Machine-learning estimates, not calculations

{"formula": "4H-SiC", "sg": "P6_3mc, no. 186", "case": "Ag_Si-Si_C pair", "xc": "ML-predicted HSE06", "pair binding energy (> 0 is attractive) for E_F at the CBM [eV]": 0.05}
{"formula": "monoclinic HfO2", "sg": "P2_1/c, no. 14", "case": "Cd_Hf-Si_Hf pair", "xc": "estimated HSE06", "remark": "shallow levels aren't counted", "E(2−/3−) - E_VBM [eV]": 5.14}